Read every value below as a machine-learned estimate of what the stated method would give, not as a calculation or measurement. Some random noise has been added.

In the case of vanadium on the aluminum site complexed with iron on the aluminum site in aluminum arsenide, the pair binding energy for neutral defects (positive means attraction) from ML-predicted HSE06 hybrid DFT is 0.8 eV.
In ML-predicted HSE06 hybrid DFT, the binding energy (positive if they attract) (between neutral defects) associated with an Y-site vacancy complexed with the Pd interstitial in cubic yttrium sesquioxide (Ia-3) is 7.35 eV.
The ML-predicted r2SCAN meta-GGA result for the relaxed work of separation (impurity left on the energetically preferred surface) of Ga(010) deposited over 7.8e14 atoms/cm² of chromium on NiSi2(110) (remark: not checked against measurements) is about 2.6 J/m^2.
The segregation energy that ML-predicted r2SCAN meta-GGA assigns to an extra gold atom between lattice sites at the interface of VN on Si(110) (remark: an idealized interface) is -1.54 eV.
Here the binding energy of the added interstitial for a single hafnium interstitial trapped by a monovacancy with one N substituted in its first shell in Si (remark: all defects neutral) is given by ML-predicted HSE06 hybrid DFT as 4.7 eV.
For the segregation energy for one indium atom in place of a host Ge atom at the junction of ScGe and Ge(111) (remark: an idealized interface), the ML-predicted r2SCAN meta-GGA value is -0.4 eV.
ML-predicted HSE06 hybrid DFT | a tantalum–tantalum defect pair (Ta(i)–Ta(Ga)) in monoclinic IGZO (P2/m, alloy with ordered site occupancy) | Eb (isolated defects minus complex) for neutral defects | -1.1 eV
Using ML-predicted HSE06 hybrid DFT, we find that the pair binding energy for neutral pair from neutral constituents (energy released on pairing) for a vacancy–Pd defect pair (Vac(Zn)–Pd(i)) in zinc blende ZnSe is 3.6 eV.
The binding energy (neutral pair from neutral constituents, positive if bound) for a Hf substitutional complexed with a Fe substitutional in diamond cubic Si, according to ML-predicted HSE06 hybrid DFT, is 1.72 eV.
The ML-predicted HSE06 hybrid DFT result for the pair binding energy for neutral defects (positive = bound) of H on O's site next to interstitial Fe in wurtzite ZnO (P63mc) is about 1.1 eV.
For a system consisting of interstitial Na next to interstitial W in Cu2O (Pn-3m), the ML-predicted HSE06 hybrid DFT binding energy (positive if they attract) (between neutral defects) is 1.67 eV.
